- SrGe on GaN(000-1): ML-r²SCAN with HSE06 band edges (remark: this method failed a lab check) electron barrier height 1.52 eV
- MoSi₂ on top of α-Ga₂O₃(112̄0): ML-r²SCAN with HSE06 band edges (remark: this method failed a lab check) electron barrier height 0.30 eV
- ScSn₂ on top of AlN(101̄0): ML-r²SCAN with HSE06 band edges (remark: this method failed a lab check) electron barrier height 2.17 eV
- Rh2Sb on Si(001), with segregated Sb: ML-r²SCAN with HSE06 band edges (remark: this method failed a lab check) electron barrier height 0.50 eV